Surrogate-model predictions

Q: What does surrogate DFT-HSE06 give for a nearest-neighbor Al$_{\mathrm{Hf}}$–Si$_{\mathrm{O}}$ pair in o-hafnium oxide (Pca2$_{1}$, #29) (remark: shallow levels aren't counted)?
A: The transition level ε(-/+) measured from the VBM is 3.44 eV.

Q: What does estimated DFT-HSE06 give for a nearest-neighbor In$_{\mathrm{Al}}$–Be$_{\mathrm{i}}$ pair in zinc-blende aluminum arsenide (F$\bar{4}$3m, #216) (remark: shallow levels aren't counted)?
A: The transition level ε(0/2+) measured from the VBM is 1.13 eV.

Task: estimate the ML-estimated DFT-HSE06 result for a nearest-neighbor Ga$_{\mathrm{C}}$–Li$_{\mathrm{i}}$ pair in 4H-silicon carbide (remark: shallow levels aren't counted).
Answer: transition level ε(0/+) measured from the VBM 0.75 eV